| Compound | Symmetry | Case | Theory | Remark | Result |
|---|---|---|---|---|---|
| Sr4Te2SeO | P2/m | at 300 K | ML-r2SCAN+rVV10 | - | κ_lat without phonon-isotope scattering 2.71 W/(m·K) |
| ZrGa2/Si (001), with Y segregated at the interface | - | - | ML-DFT-r2SCAN | - | specific interfacial energy 0.61 J/m² |
| Ge2Sb2Te5 (0001) covered by NbO (100) | - | - | ML-r2SCAN+rVV10 with HSE06 band edges | this method failed a lab check | electron Schottky barrier 0.00 eV |
| La8Co3Rh | Cm | - | ML-DFT-r2SCAN | - | predicted band gap Eg 0.00 eV |
| TiRu2Ga2 | I4/mmm | - | ML-DFT-r2SCAN | - | compression modulus 197 GPa |
| Mg2ScCu3Si2O12 | P21/c | - | ML-DFT-HSE06 | - | predicted band gap Eg 2.19 eV |
| crystalline WZrC2 in contact with amorphous HfO2 | - | - | ML-DFT-r2SCAN | a learned potential made the glass; this method failed a lab check | eWF 4.00 eV |
| IrO2 (110)/InSe monolayer | - | - | ML-r2SCAN+rVV10 | - | unrelaxed work of adhesion 0.65 J/m² |